Machine-learning estimates, not calculations

surrogate HSE06 predicts that the P-on-O substitution and the W_Y substitutional defect on neighbouring sites in cubic Y2O3 (remark: shallow levels aren't counted) has a +3/+2 thermodynamic level below the CBM of 3.93 eV.

ML-predicted HSE06 predicts that substitutional Ni on the Al sublattice paired with a V_Al vacancy in α-Al2O3 [R-3c] (remark: shallow levels aren't counted) has a E_C − ε(+3/+2) of 8.05 eV.

ML-estimated HSE06 predicts that an interstitial N atom with substitutional Sc on the Hf site as its nearest neighbour in m-HfO2 (remark: shallow levels aren't counted) has a ε(+2/+1) measured down from the conduction band edge of 4.28 eV.

surrogate HSE06 gives the Sb_Si-W_Si pair in diamond cubic Si [Fd-3m] (remark: shallow levels aren't counted) a distance of the +2/+1 level below the conduction band of 0.85 eV.

surrogate HSE06 gives O at an interstitial site as a nearest neighbour of an extra F atom between lattice sites in beta-Ga2O3 (remark: shallow levels aren't counted) a 0/-1 transition level relative to the CBM (downward) of 2.22 eV.

estimated HSE06 predicts that the Si_Ga-Sr_Ga complex in wurtzite GaN (remark: shallow levels aren't counted) has a charge transition level (+1/0) below the conduction band minimum of 2.81 eV.